# Output of a DFT surrogate for materials that may not exist

We ran ML-DFT-r2SCAN on Cs$_4$Fe$_{16}$GeAsTe$_{14}$ [#8] and found that its net magnetization is 0.000 T.